Estimates, from a fitted model

For each compound: ML-estimated bandgap [eV]; ML-estimated high-frequency dielectric constant; ML-estimated energy of formation [eV per atom]; ML-estimated Debye temperature Θ_D [kelvin]; ML-estimated Young's modulus [GPa]
Tl₂CsAs₃Se₆ is 1.55 8.4 -0.39 139 24.0
Bi₀.₄₇Sb₁.₅₃Se₂.₇₃S₀.₂₇ is 0.99 16.3 -0.26 176 38.9
BeS₀.₉Te₀.₁ is 3.73 5.2 -1.13 593 144
SnNiLiK₃Se₅ is 1.44 4.86 -0.97 180 28.8
Li₃AsF₁₂ is 4.91 2.21 -2.16 322 36.3
In₀.₈Ga₀.₂As₀.₉P₀.₁ is 0.66 11.7 -0.32 261 78
Ba2Sc4H2O9 is 4.91 3.88 -3.24 455 148
Rb₀.₀₆K₁.₉₄Sn₂Hg₃S₈ is 2.44 5.3 -0.64 160 29.6
YbAl0.2V0.8O4 is 3.77 3.88 -3.21 445 162
Ca₅BaS₆ is 4.13 4.52 -2.45 377 92
Fe₃Y₇Se₂O₁₃ is 1.67 4.51 -3.07 416 144
Tl₂GeAs₂Se₆ (P3̄) is 1.27 9.8 -0.27 149 28.2
GaLaBa₂Te₅ is 1.15 7.4 -1.51 170 42.3
CdZn₂SeO₆ is 3.60 3.37 -1.38 333 85
Cu2Zn0.28Cd0.72SnS4 is 1.38 7.4 -0.54 279 69
Tl₂SmSb₂S₇ is 1.59 7.8 -0.69 186 38.8
La2HfTe5 is 0.30 13.5 -1.50 205 74
Mg₀.₉₇Cu₀.₀₃H₂SO₅ (C2/c) is 5.19 2.37 -1.82 518 82
BrO is 3.40 3.78 -0.07 139 14.8
NiMnCe₂Li₂S₇ is 1.27 6.9 -1.58 293 72
TaBa₃TeSe₉ is 1.45 7.1 -1.24 174 40.0
K0.7Cs0.3CdH4C5O7 is 3.63 2.81 -0.96 291 31.1
In₀.₅₃Ga₀.₃₇Al₀.₁P is 2.01 8.9 -0.45 357 103
Al₀.₁₃₅In₀.₅Ga₀.₃₆₅As₀.₁₅P₀.₈₅ (F4̄3m) is 1.91 9.2 -0.45 341 100